Learned estimates of DFT results for real and hypothetical materials (not first-principles results):

β-In0.25Al0.75GaO3/β-Ga1.25Al0.75O3 heterojunction grown on β-Al0.25Ga1.75O3(−201) by an ML model of a dielectric-dependent hybrid + SOC (remark: this method failed a lab check) → conduction band offset of β-Al0.75Ga1.25O3 with respect to β-Al0.75In0.25GaO3 0.07 eV
SrBaO2 in Pnnn, no. 48 by ML-r2SCAN+rVV10 (remark: without LO-TO splitting) → maximum zone-center phonon frequency (no LO-TO splitting) 388 1/cm
CuCsTe3 in C2/c, no. 15, (10-1)-oriented surface by ML-r2SCAN+rVV10 → surface energy γ 0.23 J m⁻²
MgHgS2 in Pmn21, no. 31, S vacancy defect, optimal growth conditions for forming the defect by ML-r2SCAN+rVV10 with HSE06 band edges (remark: further charges may be stable) → formation energy ΔE_f with the Fermi level at the center of the bandgap 1.41 eV
PaSbAl5 in P4/mmm, no. 123, (111)-oriented surface by ML-DFT (r2SCAN) → work function φ 3.95 eV
KBa16Ca2P10Br7 in Cmcm by ML-hybrid DFT (HSE06) → estimated band gap 1.56 eV
CsScP2Se6 in P312, I on Se's site by ML-DD-RSH-CAM (remark: further charges may be stable) → trap level E_t − E_v (1+/0) 1.86 eV
AlZn2CuTe4 in I-42m, no. 121, interstitial Ti atom by an ML model of the study of a defect (r2SCAN, against HSE06's band edges) (remark: further charges may be stable) → defect formation energy for a midgap Fermi level, minimized over the allowed atomic chemical potentials 2.69 eV
In9Ga3Sn5Pd6 in R-3m by ML-DFT (r2SCAN) → elastic shear modulus 20.1 GPa
CoPtCuCl4 in Imma, no. 74 by ML-r2SCAN+rVV10 → bulk elastic modulus 56 GPa
Ba3CaP6SN12 in P1 by ML-r2SCAN+rVV10 → hole eff. mass 2.31 m_0
cubic Si (100) with a rhombohedral CaPtF6 (01-12) overlayer by ML-r2SCAN+rVV10 with HSE06 band edges → valence band offset of CaPtF6 with respect to Si -3.19 eV
InPdAs in Pmmn, (110) surface by ML-RPBE → adsorption energy of atomic nitrogen at the GGA-RPBE level 1.47 eV
Rh (rhodium) in Fm-3m, no. 225, single chromium impurity atom by ML-DFT (r2SCAN) → impurity solution energy relative to its pure element -0.57 eV
Ta63ReN64 in I4/mmm by ML-DFT (r2SCAN) → ΔE_f -1.08 eV atom⁻¹
NAu4TlCl4 in I41/a by ML-r2SCAN+rVV10 → estimated band gap 1.77 eV
NbPt2/SiGe (001) Schottky contact by ML-r2SCAN with HSE06 band edges (remark: this method failed a lab check) → Φ_Bn 0.77 eV
1L-PdS2 on a Nb2CS2 electrode by ML-r2SCAN+rVV10 with HSE06 band edges (remark: this method failed a lab check) → Φ_Bn 1.51 eV
amorphous Al68Nb21La11 oxide by ML-r2SCAN+rVV10 (remark: a learned potential made the glass) → density (d) 4.10 g/cc
Ca3PtGe3 in C2/m by ML-DFT (r2SCAN) → ΔE_f -0.85 eV atom⁻¹
CuLuO2 in P63/mmc, no. 194 by ML-hybrid DFT (HSE06) → estimated band gap 3.89 eV
Ag3AsS4 in I-42m, neutral Ag vacancy, Ag-rich by ML-DFT (r2SCAN) → E_form 0.67 eV
Bi2Ti5Se3 in Fm-3m, no. 225 by ML-DFT-PBEsol → bulk elastic modulus 96 GPa
VHf4N4 in I4/m, no. 87 by ML-DFT-PBEsol → elastic shear modulus 152 GPa
HfCd2Se4 in I-42m, no. 121 by ML-HSEsol → low-frequency dielectric constant 8.3
VNi2Ga/diamond (001) Schottky contact by ML-r2SCAN with HSE06 band edges (remark: this method failed a lab check) → Φ_Bn 4.12 eV
amorphous H-Si-N-O (35 at.% Si, 23 at.% N and 5 at.% O, balance H, density 3.156 g/cm³) by ML-r2SCAN+rVV10 (remark: a learned potential made the glass) → energy of formation ΔE_f -0.42 eV atom⁻¹
MoHfCa2O6 in P21/c, no. 14 by ML-r2SCAN+U → hole eff. mass 6.6 m_0
C8H10ClNO3 in P-1, no. 2 by ML-r2SCAN+rVV10 → ΔE_f -0.34 eV atom⁻¹
Mg2NdSbO6 in P-1, no. 2 by ML-DFT (r2SCAN) → hole eff. mass 4.5 m_0
CaMn3FeSi2Ir in P1, no. 1 by ML-DFT (r2SCAN) → intraband plasma frequency 1.57 eV
amorphous SiO2/HfO2 with an oxide layer of 75% Ga and 25% Sc by ML-DFT (r2SCAN) (remark: a learned potential made the glass; this method failed a lab check; the HfO2 is largely crystalline) → ΔV_T 0.048 V